Approximate values from a learned model for real and hypothetical materials.

- monoclinic manganese(II) arsenate (P2_1/c), T/K = 300: ML-r²SCAN+U percent of heat-carrying phonon scattering due to four-phonon processes 21.2
- rhombohedral Sr3GeSe3S (R3m), T/K = 300: ML-r²SCAN+rVV10 percent of heat-carrying phonon scattering due to four-phonon processes 13.0
- Cs4Sn3F10 (P-1), at 300 K: ML-r²SCAN+U percent of heat-carrying phonon scattering due to four-phonon processes 20.3
- rhombohedral RhAlO3 (R-3), T/K = 300: ML-r2SCAN percent of heat-carrying phonon scattering due to four-phonon processes 1.94
- monoclinic Ba2MnV2O9H (P2_1/m), T/K = 300: ML-r²SCAN+U percent of heat-carrying phonon scattering due to four-phonon processes 16.9
- orthorhombic NbAgRb2S4 (Fddd), T/K = 300: ML-r²SCAN+rVV10 percent of heat-carrying phonon scattering due to four-phonon processes 27.1
- Ca3ZrTiSnN6 (P-1), at 300 K: ML-r2SCAN percent of heat-carrying phonon scattering due to four-phonon processes 10.8
- orthorhombic Mo2MnO6 (Pbcn), T/K = 300: ML-r²SCAN+U percent of heat-carrying phonon scattering due to four-phonon processes 4.32
- monoclinic NdAgBaS3 (P2_1/m), T/K = 300: ML-r2SCAN percent of heat-carrying phonon scattering due to four-phonon processes 9.3
- orthorhombic Sc4Se3S3 (Pmc2_1), T/K = 300: ML-r²SCAN+rVV10 percent of heat-carrying phonon scattering due to four-phonon processes 8.1
- Tl2Pd7Pt7WSe18 (P21/c), at 300 K: ML-r2SCAN percent of heat-carrying phonon scattering due to four-phonon processes 13.6
- monoclinic ZnAg2SiTe3S (Cm), T/K = 300: ML-r²SCAN+rVV10 percent of heat-carrying phonon scattering due to four-phonon processes 26.7
- Co2GeO5 (Cmcm), at 300 K: ML-r2SCAN percent of heat-carrying phonon scattering due to four-phonon processes 3.59
- hexagonal ThNiBa2O6 (P6_3/mmc), T/K = 300: ML-r2SCAN percent of heat-carrying phonon scattering due to four-phonon processes 8.9
- tetragonal HfZn2O4 (P4_122), T/K = 300: ML-r²SCAN+rVV10 percent of heat-carrying phonon scattering due to four-phonon processes 8.6
- tetragonal NiKO3 (P-4), T/K = 300: ML-r2SCAN percent of heat-carrying phonon scattering due to four-phonon processes 17.4